Machine-learning estimates, not calculations

| compound | theory | remark | work per unit area to separate the interface into two free surfaces [J/m2] |
|---|---|---|---|
| orthorhombic Ta5B6(111) on top of orthorhombic PtGe(001) | ML-r2SCAN+rVV10 | - | 2.96 |
| CsCl-type TbMg(110) on top of α-CaF2(110) | ML-r2SCAN+rVV10 | this method failed a lab check: work of separation | 0.96 |
| rhombohedral Zr3O(10-11) on top of rhombohedral RbLuSe2(10-14) | ML-r2SCAN+rVV10 | this method failed a lab check: work of separation | 0.87 |
| orthorhombic NiGe(001) on top of cubic ZrRu(110) | ML-r2SCAN+rVV10 | - | 3.51 |